Estimates, from a fitted model

For each compound: ML-estimated bulk modulus [GPa]; ML-estimated formation energy [eV/atom]
CuLa4Se8 = 61 -1.88
PdTe<sub>0.3</sub>S<sub>0.7</sub> = 107 -0.37
LiSc<sub>0.99</sub>Cr<sub>0.01</sub>SiO<sub>4</sub> = 129 -3.33
NiRb<sub>2</sub>H<sub>6</sub>S<sub>4</sub>N<sub>4</sub>O<sub>3</sub> = 16.3 -0.53
ZrPt4 (space group P4/mcc) = 238 -0.80
CeCrSi₃ = 104 -0.57
Ce2RhGa8 = 87 -0.60
MnSbCl (space group No. 189) = 34.2 -0.78